Output of a DFT surrogate for materials that may not exist

* C8H16V2Sn2S2 in P21/c, no. 14: ML-r²SCAN+rVV10 electron effective mass 5.6 m₀
* Li3Sc(LaO3)2 in P21/c, no. 14: ML-r2SCAN electron effective mass 1.70 m₀